Machine-learning estimates, not calculations

{"formula": "diamond", "case": "0 state of Bi(C) diffusing via V(C)", "xc": "ML-HSE06", "long-range migration barrier [eV]": 10.95}
{"formula": "AlAs", "sg": "F-43m", "case": "Ta in interstitial configuration in the +1 charge state, zinc-blende", "xc": "ML-r2SCAN", "migration barrier [eV]": 1.82}
{"formula": "TiN", "sg": "Fm-3m", "case": "Pt_N–V_N complex, rock-salt", "xc": "ML-predicted r2SCAN", "migration barrier [eV]": 3.71}
{"formula": "zinc-blende ZnSe", "case": "Zr interstitial with charge +4", "xc": "ML-predicted HSE06", "migration energy [eV]": 1.8}
{"formula": "Ge", "sg": "Fd-3m", "case": "Ni migration by the vacancy mechanism, diamond-cubic, on Ge's site, paired with a vacancy of Ge, charge 0", "xc": "surrogate r2SCAN", "migration barrier [eV]": 0.91}
{"formula": "SiC", "case": "C-site O with an adjacent C vacancy with charge -2, 4H", "xc": "ML-predicted HSE06", "migration enthalpy [eV]": 3.87}
{"formula": "wurtzite BeO", "case": "interstitial Cr atom in charge state +2", "xc": "ML-predicted HSE06", "migration energy [eV]": 1.87}
{"formula": "MgO", "sg": "Fm-3m", "case": "migration of interstitial Bi, rock-salt, charge +3", "xc": "surrogate r2SCAN", "migration barrier [eV]": 1.99}